Estimates for ideal, clean interfaces

With surrogate r2SCAN+rVV10, we obtain for hexagonal Hf(10-11) covered by bcc Mo(111) a W_sep of 4.31 J/m2.
With surrogate r2SCAN+rVV10, we obtain for MAX-phase V2GaC(0001) covered by cubic Pd16S7(110) a W_sep of 4.36 J/m2.
Calculations on cubic HoTl(110) covered by L12 NbRh3(111) with surrogate r2SCAN+rVV10 yield a W_sep of 3.45 J/m2.
Calculations on P4/mmm TaRu(110) on I-42d AgAlS2(110) with surrogate r2SCAN+rVV10 (remark: this method failed a lab check: work of separation) yield a W_sep of 2.06 J/m2.
With surrogate r2SCAN+rVV10, we obtain for cubic BaF2(111) covered by cubic Xe(111) a W_sep of 0.16 J/m2.
With surrogate r2SCAN+rVV10, we obtain for cubic NiAl(110) covered by fcc Ni(100) a W_sep of 4.68 J/m2.
Calculations on cubic LiBr(100) covered by bcc Li(110) with surrogate r2SCAN+rVV10 (remark: this method failed a lab check: work of separation) yield a W_sep of 0.34 J/m2.
With surrogate r2SCAN+rVV10, we obtain for B2 TiRe(100) covered by orthorhombic BaAg2(011) a W_sep of 2.43 J/m2.